Estimated by a model fitted to DFT

ML-estimated HSE06 gives the first-neighbour pair formed by the Ti_Hf substitutional defect and P occupying one Hf site in HfZrO4 [Pc] (an ordered alloy) a binding energy with the Fermi level at the host's own trapped hole's level of 0.52 eV.